| Crystal | Space group | Theory | Hole mass [m_e] |
|---|---|---|---|
| MgFe2(CO3)4 | P-1 | ML-r2SCAN+U | 7 |